Mn$_5$Hf$_4$N$_6$(10$\bar{1}$) in P$\bar{1}$
functional: ML-r2SCAN
surface energy: 1.62 J/m2